Pnma TiSi(210) on F-43m InP(110) | ML-r2SCAN+rVV10 (remark: this method failed a lab check) | work per unit area to separate the interface into two free surfaces 1.26 J/m²
YMg(100)/ScAlO₃(100) | ML-r2SCAN+rVV10 (remark: this method failed a lab check) | work per unit area to separate the interface into two free surfaces 1.82 J/m²
Cu₂ZnGeSe₄(001)/LaOF(100), lattice match 2 | ML-r2SCAN+rVV10 (remark: this method failed a lab check) | work per unit area to separate the interface into two free surfaces 0.77 J/m²
ScSe(100)/Sr₂Nb₂O₇(010) | ML-r2SCAN+rVV10 (remark: this method failed a lab check) | work per unit area to separate the interface into two free surfaces 1.08 J/m²